{"compound": "C14H14Cl2CuN2O2", "space_group": "P-1", "method": "ML-r2SCAN+rVV10", "estimated band gap [eV]": 1.50}
{"compound": "TcReHf4P4O25", "space_group": "P-1", "method": "ML-r2SCAN+rVV10", "estimated band gap [eV]": 1.33}